Surrogate-model predictions

| formula | functional | remark | separation work [J m⁻²] |
|---|---|---|---|
| WS2 (0001) on Bi2Te2S (0001) | ML-predicted r2SCAN+rVV10 | - | 0.26 |
| Zn (0001) on MgH2 (101) | ML-predicted r2SCAN+rVV10 | this method failed a lab check: work of separation | 0.79 |
| Tm (10-11) on CaO (100) | ML-predicted r2SCAN+rVV10 | this method failed a lab check: work of separation | 1.2 |
| δ-NbN (100) on Li (110) | ML-predicted r2SCAN+rVV10 | - | 1.7 |